Values estimated by a neural network.

[ML-r²SCAN+rVV10 shifted to the HSE06 gap] H10Br7N7O2 (No. 5): 589 nm absorption coefficient due to k-conserving transitions = 0.0 per μm
[ML-HSE06] InAl2As3 (No. 44): mean atomic volume = 24.6 Å³ per atom
[ML-r²SCAN+rVV10] CdGaBi (No. 216): r.m.s. Fermi speed = 5.29 ×10⁵ m/s
[ML-r²SCAN + SOC] Ba2SrH6 (No. 227): r²SCAN bandgap including SOC = 2.38 eV
[ML-r2SCAN] Ba2CaY2Fe2Nb2As2N6S (No. 139): elastic modulus (E) = 130 GPa
[ML-r2SCAN] Ca9ZrRh9Au5 (P-31m): Poisson ratio (ν) = 0.331
[ML-HSE06] BaNbF7 (No. 205): optical anisotropy Δn = 0.006
[ML-r2SCAN] Ti2Mn2Fe2Rh3Pb (Cm): solar energy absorption of an opaque layer = 43.0 %